{"compound": "cubic YP(100)/cubic antiperovskite Sr3BiN(110) interface", "method": "ML-r2SCAN+rVV10 with HSE06 band edges", "remark": "this method failed a lab check", "electron barrier height [eV]": 0.96}
{"compound": "cubic SrMg(100)/cubic SrSe(100) interface", "method": "ML-r2SCAN+rVV10 with HSE06 band edges", "remark": "this method failed a lab check", "electron barrier height [eV]": 0.41}
{"compound": "bct In(101)/cubic RuSi(110) interface", "method": "ML-r2SCAN+rVV10 with HSE06 band edges", "remark": "this method failed a lab check", "electron barrier height [eV]": 0.36}
{"compound": "hexagonal close-packed Os(0001)/hexagonal LaSeF(10-10) interface", "method": "ML-r2SCAN+rVV10 with HSE06 band edges", "remark": "this method failed a lab check", "electron barrier height [eV]": 1.00}
{"compound": "monoclinic NbSb2(20-1)/tetragonal MgF2(100) interface", "method": "ML-r2SCAN+rVV10 with HSE06 band edges", "remark": "this method failed a lab check", "electron barrier height [eV]": 3.08}
{"compound": "Pm-3m Pd3Sn(110) on Ia-3 La2O3(110)", "method": "ML-r2SCAN+rVV10 with HSE06 band edges", "remark": "this method failed a lab check", "electron barrier height [eV]": 2.13}
{"compound": "3C-Ag(111)/marcasite-type OsSb2(010) interface", "method": "ML-r2SCAN+rVV10 with HSE06 band edges", "remark": "this method failed a lab check", "electron barrier height [eV]": 0.10}
{"compound": "hexagonal Ti2AlC(0001)/trigonal Hf2N2S(0001) interface", "method": "ML-r2SCAN+rVV10 with HSE06 band edges", "remark": "this method failed a lab check", "electron barrier height [eV]": -0.21}
{"compound": "cubic YB6(110)/trigonal GaPO4(0001) interface", "method": "ML-r2SCAN+rVV10 with HSE06 band edges", "remark": "this method failed a lab check", "electron barrier height [eV]": 1.89}
{"compound": "I41/amd Mo2N(101) on P63/mmc Al5C3N(0001)", "method": "ML-r2SCAN+rVV10 with HSE06 band edges", "remark": "this method failed a lab check", "electron barrier height [eV]": 0.59}
{"compound": "body-centered cubic Na(110)/monoclinic Pb2O3(10-1) interface", "method": "ML-r2SCAN+rVV10 with HSE06 band edges", "remark": "this method failed a lab check", "electron barrier height [eV]": 0.21}
{"compound": "WC-type ZrTe(10-11)/rhombohedral RbLaS2(10-14) interface, coincidence cell 2", "method": "ML-r2SCAN+rVV10 with HSE06 band edges", "remark": "this method failed a lab check", "electron barrier height [eV]": 0.36}
{"compound": "face-centered cubic Au(100)/orthorhombic CaSO4(010) interface", "method": "ML-r2SCAN+rVV10 with HSE06 band edges", "remark": "this method failed a lab check", "electron barrier height [eV]": 4.40}
{"compound": "body-centered cubic Ta(110)/tetragonal PdS(110) interface", "method": "ML-r2SCAN+rVV10 with HSE06 band edges", "remark": "this method failed a lab check", "electron barrier height [eV]": -0.14}
{"compound": "ζ-Fe2N-type V2C(110)/cubic SrZrO3(110) interface, coincidence cell 2", "method": "ML-r2SCAN+rVV10 with HSE06 band edges", "remark": "this method failed a lab check", "electron barrier height [eV]": 0.66}
{"compound": "CsCl-type HoMg(110)/tetragonal AlGaAs2(100) [zincblende (110)] interface", "method": "ML-r2SCAN+rVV10 with HSE06 band edges", "remark": "this method failed a lab check; 4f levels left out", "electron barrier height [eV]": 0.69}
{"compound": "hexagonal Ti2AlC(0001)/rhombohedral Al2O3(01-12) interface", "method": "ML-r2SCAN+rVV10 with HSE06 band edges", "remark": "this method failed a lab check", "electron barrier height [eV]": 3.09}
{"compound": "P21/c MoO2(10-1) on F-43m GaSb(111)B, fit 2", "method": "ML-r2SCAN+rVV10 with HSE06 band edges", "remark": "this method failed a lab check", "electron barrier height [eV]": 0.83}
{"compound": "orthorhombic AuSn4(110)/tetragonal YPO4(100) interface", "method": "ML-r2SCAN+rVV10 with HSE06 band edges", "remark": "this method failed a lab check", "electron barrier height [eV]": 3.37}
{"compound": "orthorhombic Pd3Te2(010)/trirutile ZnSb2O6(100) interface", "method": "ML-r2SCAN+rVV10 with HSE06 band edges", "remark": "this method failed a lab check", "electron barrier height [eV]": -0.18}
{"compound": "TaN(10-10) (P-6m2)/tetragonal Si3Ge(110) [diamond structure (100)] interface", "method": "ML-r2SCAN+rVV10 with HSE06 band edges", "remark": "this method failed a lab check", "electron barrier height [eV]": 0.30}
{"compound": "orthorhombic WP2(010)/cubic SrTiO3(110) interface, coincidence cell 4", "method": "ML-r2SCAN+rVV10 with HSE06 band edges", "remark": "this method failed a lab check", "electron barrier height [eV]": 0.15}
{"compound": "hexagonal Nb3Se4(11-20)/hexagonal InGaO3(0001) interface", "method": "ML-r2SCAN+rVV10 with HSE06 band edges", "remark": "this method failed a lab check", "electron barrier height [eV]": -0.19}
{"compound": "body-centered cubic W(110)/PbFCl-type LaSF(001) interface", "method": "ML-r2SCAN+rVV10 with HSE06 band edges", "remark": "this method failed a lab check", "electron barrier height [eV]": -0.19}